Estimates for ideal, clean interfaces

surrogate r2SCAN+rVV10 predicts that Fd-3m ZrW2(111) on Im-3m V(110) has a W_sep of 5.72 J/m^2.

surrogate r2SCAN+rVV10 gives Fd-3m HfMo2(100) on Ibam SiS2(010) (remark: this method failed a lab check: work of separation) a W_sep of 2.86 J/m^2.

surrogate r2SCAN+rVV10 predicts that I4/mmm hafnium dihydride (101) on I-4 zinc thiogallate (100) (remark: this method failed a lab check: work of separation) has a W_sep of 1.06 J/m^2.

surrogate r2SCAN+rVV10 predicts that Pnma iridium monosilicide (011) on P-3m1 tantalum hemicarbide (0001) has a W_sep of 4.51 J/m^2.

surrogate r2SCAN+rVV10 gives I4mm BST50(110) [perovskite (100)] on Fm-3m barium telluride (100) a W_sep of 0.65 J/m^2.

surrogate r2SCAN+rVV10 predicts that R-3m PdCoO₂(0001) on P2₁ HZO(10-2) [ferroelectric hafnia (210)] (remark: this method failed a lab check: work of separation) has a W_sep of 2.21 J/m^2.

surrogate r2SCAN+rVV10 predicts that I4/mmm La₂BiO₂(103) on Fm-3m holmium monosulfide (100) has a W_sep of 1.33 J/m^2.

surrogate r2SCAN+rVV10 predicts that R3m NiS(11-20) on P63mc PbI2(0001) (remark: this method failed a lab check: work of separation) has a W_sep of 0.27 J/m^2.

surrogate r2SCAN+rVV10 gives P4mm BaTiO3(110) on F-43m AlP(110) a W_sep of 1.83 J/m^2.

surrogate r2SCAN+rVV10 predicts that P4₂/mnm manganese(II) fluoride (100) on Pbam lead zirconate (100) has a W_sep of 0.62 J/m^2.

surrogate r2SCAN+rVV10 gives Cmcm scandium digermanide (010) on I4₁md niobium arsenide (001) a W_sep of 4.13 J/m^2.

surrogate r2SCAN+rVV10 predicts that I-43d Y2C3(100) on I-42d ZnSnAs2(100) (remark: this method failed a lab check: work of separation) has a W_sep of 1.75 J/m^2.